Predictions of a model fitted to DFT for known or invented materials.

Calculations on monolayer BiOI on NiSi2(111) with ML-r2SCAN+rVV10 with HSE06 band edges (remark: this method failed a lab check) yield an n-type Schottky barrier of -0.2 eV. Calculations on PdS₂SeSi (space group C2/m, #12) with ML-r2SCAN+rVV10 (remark: without LO-TO splitting) yield an ω_max(Γ) of 570 cm-1. With ML-r2SCAN+rVV10 with HSE06 band edges, we obtain for Fm-3m Xe(100) on P-62m SrAs(10-10) a valence band offset of Xe with respect to SrAs of -5.2 eV. Calculations on Li3Cu2Ru5Cl10F20 (space group P-1) with ML-r2SCAN+rVV10 yield a CBM effective mass of 17 m₀. Calculations on the Ru(0001)/HfSi₂(101) (C49 structure) interface with ML-r2SCAN+rVV10 (remark: this method failed a lab check) yield an ideal work of separation (W_sep) of 4.4 J m-2. With ML-r2SCAN+rVV10 with HSE06 band edges, we obtain for a S vacancy in BiNaSSe (space group C2/m, #12) (Δμ at the growth limit of lowest defect ΔH_f) (remark: further charges may be stable) a midgap formation energy of 0.6 eV. Calculations on a Sn vacancy in O₂Sn (space group P2₁/c, #14) with ML-r2SCAN with HSE06 band edges (remark: further charges may be stable) yield an E(1+/0) - E_VBM of 1.4 eV. Calculations on La2GaOBrF (space group Cmcm) with ML-r2SCAN+rVV10 yield a predicted energy band gap of 0.0 eV. Calculations on rhodium containing dissolved indium at 900 kelvin with ML-r²SCAN yield a Gibbs energy of GB segregation of -0.5 eV. Calculations on F₆NORuSc (space group Aea2, #41) with ML-HSE06 yield a predicted energy band gap of 3.5 eV. Calculations on O₃₁Ti₁₆ (space group Cm, #8) with ML-r²SCAN yield an E_f of -3.3 eV atom⁻¹. With ML-r2SCAN+rVV10, we obtain for S₃Sb₄Se₃ (space group P2₁/m, #11) a bulk modulus K of 26 GPa. With ML-r²SCAN, we obtain for a-Zr₈₆B₁₄ (at.%) (remark: a learned potential made the glass) an E_form of 0.0 eV atom⁻¹. With ML-r2SCAN+rVV10 with HSE06 band edges, we obtain for an InAs(100)/HgCdTe₂(001) [zincblende (100)] heterostructure a valence band offset of InAs with respect to HgCdTe₂ of 0.3 eV. With ML-HSE06 on a learned potential's paths, we obtain for Mg vacancy (V_Mg) diffusion in As₇Mg₈Sb (space group F4̄3m, #216) (ion charge: 3, path: the easiest) a migration barrier of 0.7 eV. With ML-DD-r2SCANH with spin-orbit coupling, we obtain for Ba₂Ge₃Hf₃O₁₆Sr₂ (space group R3̄, #148) a predicted energy band gap of 7.3 eV.